ML-DFT (r2SCAN) gives K3Ca7Bi7O22 (potassium calcium bismuth oxide) in R3m an electrical resistivity at 300 K of 77 μΩ-cm.

ML-DFT (PBEsol) predicts that CaNiTe6 (calcium nickel telluride) in P4/mmm has an electrical resistivity at 300 K of 54 μΩ-cm.

ML-DFT (r2SCAN) gives Sm9Sc8As3P3S13 in P1 an electrical resistivity at 300 K of 27.3 μΩ-cm.

ML-DFT (PBEsol) predicts that YTiN2 (yttrium titanium nitride) in R-3m has an electrical resistivity at 300 K of 22.2 μΩ-cm.

ML-DFT (r2SCAN) gives YIr4Ge6 (yttrium iridium germanide) in R-3m an electrical resistivity at 300 K of 70 μΩ-cm.

ML-DFT (PBEsol) predicts that AlCo2Ge2 (aluminum cobalt germanide) in I4/mmm has an electrical resistivity at 300 K of 15.5 μΩ-cm.

ML-DFT (r2SCAN) gives Y13Zn12Co2Ge6B12 in R3m an electrical resistivity at 300 K of 72 μΩ-cm.

ML-DFT (r2SCAN) predicts that MgIr2In4 in P4/mmm has an electrical resistivity at 300 K of 19.3 μΩ-cm.

ML-DFT (r2SCAN) gives Ga5Ag3 in P63/mcm an electrical resistivity at 300 K of 18.7 μΩ-cm.

ML-DFT (PBEsol) predicts that ScRhIn2 in Cmcm has an electrical resistivity at 300 K of 31.8 μΩ-cm.

ML-DFT (r2SCAN) gives Na5Ca2N (sodium calcium nitride) in R-3m an electrical resistivity at 300 K of 5.2 μΩ-cm.

ML-DFT (PBEsol) gives TiNb2Te4 (titanium niobium telluride) in C2/m an electrical resistivity at 300 K of 164 μΩ-cm.